Li2W2O7 in P-1, point defect Fe_Li; ML-r2SCAN with HSE06 band edges (remark: further charges may be stable); ε(+/0) − Ev 4.3 eV
monoclinic Ba2MgSi2O7, point defect Ho_Mg; ML-r2SCAN with HSE06 band edges (remark: further charges may be stable; 4f levels left out); ε(+/0) − Ev 5.7 eV
Ca2EuO2(AsO4) in Cmc2_1, point defect V_As; ML-r2SCAN with HSE06 band edges (remark: further charges may be stable); ε(+/0) − Ev 1.3 eV
MgGa3ON3 in P1, point defect V_Ga; ML-r2SCAN with HSE06 band edges (remark: further charges may be stable); ε(+/0) − Ev 1.3 eV
Li3CeSb2 in P-3m1, point defect V_Sb; ML-DD-RSH-CAM (remark: further charges may be stable); ε(+/0) − Ev 0.4 eV
Mg2SbF in I4_1/amd, point defect Co_Mg; ML-DD-RSH-CAM (remark: further charges may be stable); ε(+/0) − Ev 0.2 eV
Zn2SeS in P-4m2, point defect Al_Zn; ML-r2SCAN with HSE06 band edges (remark: further charges may be stable); ε(+/0) − Ev 2.7 eV
BiF5 in I4/m, point defect Mn_Bi; ML-DD-RSH-CAM (remark: further charges may be stable); ε(+/0) − Ev 1.8 eV
PdS2 in P-3m1, point defect Au_i; ML-r2SCAN+rVV10 with HSE06 band edges (remark: further charges may be stable); ε(+/0) − Ev 0.6 eV
TlTaS3 in Pnma, point defect Fe_Ta; ML-DD-RSH-CAM (remark: further charges may be stable); ε(+/0) − Ev 0.0 eV
AgAlCr4S8 in F-43m, point defect S_Al; ML-r2SCAN+rVV10 with HSE06 band edges (remark: further charges may be stable); ε(+/0) − Ev 0.7 eV
YScO3 in Pnma, point defect Zr_Y; ML-HSE06 hybrid DFT (remark: further charges may be stable); ε(+/0) − Ev 5.1 eV
Bi2SnS4 in Pnma, point defect Mg_Sn; ML-r2SCAN+rVV10 with HSE06 band edges (remark: further charges may be stable); ε(+/0) − Ev 0.2 eV
GaAl3O6 in R-3, point defect N_O; ML-r2SCAN with HSE06 band edges (remark: further charges may be stable); ε(+/0) − Ev 1.5 eV
CaMgGe in Pnma, La on Ca's site; ML-HSE06 hybrid DFT (remark: further charges may be stable); ε(+/0) − Ev 0.3 eV
MgCN2 in P6_3/mmc, point defect Al_Mg; ML-HSE06 hybrid DFT (remark: further charges may be stable); ε(+/0) − Ev 3.6 eV
RbAsSe2 in Pbca, Ge on As's site; ML-HSE06 hybrid DFT (remark: further charges may be stable); ε(+/0) − Ev 0.4 eV
BiCrV2O8 in P-1, F on O's site; ML-r2SCAN with HSE06 band edges (remark: further charges may be stable); ε(+/0) − Ev 2.0 eV
BiIrS in P2_13, point defect Br_S; ML-HSE06 hybrid DFT (remark: further charges may be stable); ε(+/0) − Ev 1.4 eV
wurtzite-derived Zn3WN4, point defect O_N; ML-HSE06 hybrid DFT (remark: further charges may be stable); ε(+/0) − Ev 3.2 eV
CaMg2N2 in P-3m1, Zr on Mg's site; ML-HSE06 hybrid DFT (remark: further charges may be stable); ε(+/0) − Ev 3.1 eV
Ca2ZnS3 in Cc, point defect Zn_S; ML-r2SCAN with HSE06 band edges (remark: further charges may be stable); ε(+/0) − Ev 2.4 eV
ErMoO4Cl in C2/m, point defect Hf_Er; ML-HSE06 hybrid DFT (remark: further charges may be stable; 4f levels left out); ε(+/0) − Ev 2.7 eV
CaSc2S4 in Pnma, point defect Li_Ca; ML-HSE06 hybrid DFT (remark: further charges may be stable); ε(+/0) − Ev 0.0 eV